Estimates for ideal, clean interfaces

When P-3m1 SiTe2(0001) on P63mc GaN(10-10) is calculated with ML-estimated r²SCAN+rVV10 (remark: this method failed a lab check: work of separation), the W<sub>sep</sub> is 0.5 J m⁻².
We ran ML-estimated r²SCAN+rVV10 on P63/mmc BN(0001) on P4/nmm ThOTe(001) and found that its W<sub>sep</sub> is 0.3 J m⁻².
When SiGe(110)/ZnPtF<sub>6</sub>(01-12) is calculated with ML-estimated r²SCAN+rVV10, the W<sub>sep</sub> is 1.6 J m⁻².
When Pm-3m NbIr3(100) on Im-3m Ir3Ge7(100) is calculated with ML-estimated r²SCAN+rVV10, the W<sub>sep</sub> is 4 J m⁻².